Machine-learning estimates, not calculations

[ML-estimated HSE06] 4H-SiC, B_C substitution next to Mn substituting for Si (remark: shallow levels aren't counted): ε(0/-1) referenced to the valence band edge = 1.84 eV
[ML-estimated HSE06] sapphire (Al2O3), complex of a single W atom replacing Al and the C_Al substitutional defect at nearest-neighbour separation: binding energy (positive if they attract) (Fermi level at the conduction band's bottom) = 1.64 eV
[ML-estimated HSE06] monoclinic HfO2 (P21/c), Fe in place of one Hf atom next to Si on the O site: neutral-state association energy = 4.13 eV
[ML-predicted HSE06] α-quartz SiO2, Be on the Si sublattice next to Al on the Si sublattice: neutral complex dissociation energy = 1.42 eV
[surrogate HSE06] beta-Ga2O3 (C2/m), Nb on Ga's site next to interstitial Li: pair binding energy at total charge +1 = 0.1 eV
[ML-estimated HSE06] wurtzite GaN, complex of interstitial Ga and a Na interstitial: energy lowering upon pairing, Ga_i(+1) + Na_i(+1) → Ga_i–Na_i(+2) = -0.15 eV
[ML-predicted HSE06] zinc-blende GaAs (F-43m), single N atom replacing As with substitutional Ta on the Ga site as its nearest neighbour: charge-conserving binding energy for N_As(0) + Ta_Ga(0) → N_As–Ta_Ga(0) = 0.5 eV
[ML-estimated HSE06] β-Si3N4, O replacing a N atom beside Ga on the Si site (remark: shallow levels aren't counted): ε(0/-2) referenced to the valence band edge = 4.66 eV
[ML-HSE06] wurtzite AlN, Fe on Al's site next to O on N's site: binding energy associated with Fe_Al(0) + O_N(+1) → Fe_Al–O_N(+1) = 0.14 eV
[surrogate HSE06] tetragonal SrTiO3, nearest-neighbour configuration of N at a site normally held by O and the Li_i defect: binding energy with pair and constituents neutral = 1.94 eV
[ML-predicted HSE06] Hf0.5Zr0.5O2 in hafnia's polar orthorhombic form, with Hf and Zr in alternate (001) planes, Fe_Zr substitutional defect and the Ti-on-Zr substitution on neighbouring sites: binding energy with pair and constituents neutral = 0.16 eV
[ML-HSE06] In2O3 (Ia-3), W migration by the interstitial mechanism, bixbyite, charge +6: energy barrier for diffusion (excluding formation) = 1.69 eV
[ML-predicted HSE06] fluorite CeO2, lanthanum substituting for cerium next to strontium in place of one cerium atom (remark: shallow levels aren't counted): transition level above valence band (-1/-3) = 1.18 eV
[ML-estimated HSE06] baddeleyite (ZrO2), substitutional germanium on the zirconium sublattice next to a silicon atom occupying a zirconium site (remark: shallow levels aren't counted): transition level above valence band (+2/+1) = 0.35 eV
[ML-HSE06 hybrid DFT] germanium, defect pair of a vacancy and vanadium at an interstitial site: complex binding energy (isolated defects minus complex) for V_Ge′′′ + vanadium_i• -> (V_Ge–vanadium_i)′′ = 2.58 eV
[estimated HSE06] wurtzite ZnO (P63mc), Ga on Zn's site next to interstitial Mn (remark: shallow levels aren't counted): transition level above valence band (+2/+1) = 1.54 eV